Estimates for ideal, clean interfaces

PtSi(100)/Bi$_{2}$Se$_{3}$(0001)
functional: ML-estimated r²SCAN+rVV10
remark: this method failed a lab check: work of separation
work per unit area to separate the interface into two free surfaces: 0.55 J/m^2